Calculated results with some random noise added

At the approximate r2SCAN level, F_i in CoSi2 (fluorite-type) (remark: The final single points moved r2SCAN's barrier by -0.30 eV, so it depends on the k-points, or on which electronic state a run finds) shows a hopping barrier for long-range diffusion (in all three dimensions) of 1.4 eV.
According to approximate r2SCAN, Na hopping via vacancies in MgO (Fm-3m) (rock-salt, on Mg's site, paired with a vacancy of Mg, charge -3) (remark: The guest and the vacancy have formal charges of one sign, so they may repel, and be kept together only by the definition) has a long-range migration barrier (in all three dimensions) of 1.38 eV.
According to approximate HSE06, vacancy-mediated C diffusion in HfO2 (Pca21) (polar orthorhombic, on O's site, paired with a vacancy of O, charge -2) has a diffusion barrier (along [0 0 1]) of 2.51 eV.
At the approximate r2SCAN level, the interstitial As atom carrying total charge -1 in ZnTe (F-43m) (zinc-blende) shows a hopping barrier for long-range diffusion (in all three dimensions) of 0.45 eV.
At the approximate HSE06 level, diffusing In interstitials in charge state +1 in zinc-blende ZnSe shows a long-range migration barrier (in all three dimensions) of 0.15 eV.
According to approximate r2SCAN, interstitially diffusing Au [-1] in α-quartz SiO2 has a migration energy (along [0 0 1]) of 0.51 eV.
According to approximate r2SCAN, interstitial carbon diffusion in GeO2 (P3121) (α-quartz, charge +4) (remark: r2SCAN's barrier changed by +0.40 eV from the smaller supercell to the larger, so it may not be converged in the cell's size; In r2SCAN a form with the displaced host atom further from the guest, or the host further rearranged, lies up to 0.3 eV below the lowest compact form) has a migration barrier (in all three dimensions) of 1.42 eV.
According to approximate r2SCAN, Cl on Se moving with a neighbouring V_Se in charge state +1 in WSe2 (P63/mmc) (bulk 2H) has a migration barrier (within the (0 0 1) plane) of 3 eV.